Within ML-r2SCAN, triclinic Al7CrO48W12 in P1 is found to have an elastic shear modulus of 39 GPa. Within an ML model of a dielectric-dependent hybrid with spin–orbit coupling, β-AlGaO3/β-AlIn0.25Ga0.75O3 on β-Ga2O3(−201) (remark: this method failed a lab check) is found to have a valence band offset (β-AlGaO3 relative to β-AlIn0.25Ga0.75O3) of -0.1 eV. Within ML-r²SCAN with HSE06 band edges, F on O's site in LuNbO4 in I41/a (in the growth that favours it most) (remark: further charges may be stable) is found to have a defect formation enthalpy with the Fermi energy at midgap of -0.4 eV. Si0.7Ta0.25Sc0.05Ox glass was studied in ML-HSE06 (remark: a learned potential made the glass), where its predicted gap with tail states equals 5.2 eV.